Estimates, from a fitted model

Columns: ML-estimated Debye temperature Θ_D [K]; ML-estimated melting temperature [K]; ML-estimated bulk modulus [GPa]
MnAgP | 288 1226 80
Ta0.72W0.28 | 281 3010 220
LaPd2Si | 224 1588 100
Y3Mn5O12 [Ia-3d] | 539 1991 160
Nb3Pd | 315 1843 210
MnAlIr | 361 1848 170
Sn3VSe8 | 182 937 35
BaNbFeO6 | 362 1544 90
Na2B2S7 | 260 655 20
MgSnAs2 [I-42d] | 265 1046 55
Cr3Pt0.04Ir0.96 | 446 2051 230
AgPd4Yb | 249 1611 140
NbRh8 | 454 2141 260
MgMn2 | 413 1362 80
VTaTi | 243 1881 140
Ca2O6Rb5 | 243 1075 42
ZrFeNi2 | 351 1528 150
Pb3SO5 | 173 1051 32
BaMn3Fe15Si11 | 497 1545 160
KBeF3 [Pm-3m] | 468 906 52
B5Sc2 | 983 2595 180
TaMn | 392 2342 200
Sr2TeO | 210 1857 51
CeCrSi3 | 370 1628 100
ScGa2Pb | 242 993 68
MgCuSi2O6 | 609 1598 110
Lu3Cd | 181 1446 56
CaZnPF | 428 1553 73
BaNi2Sb2 | 207 1369 56
Sr0.96Ca0.04AgAs | 231 1418 54
RbCuAsO4 | 288 1112 41
Ba0.92Ni4Sb5.54Sn6.46 | 266 1072 80